These calculated values have been blurred a little, so none is exact

| Compound | Case | Method | Binding energy (positive if they attract) (Fermi level at mid-gap) [eV] |
|---|---|---|---|
| monoclinic HfO2 | N at a site normally held by O with a single Ta atom replacing Hf as its nearest neighbour | approximate HSE06 | 0.26 |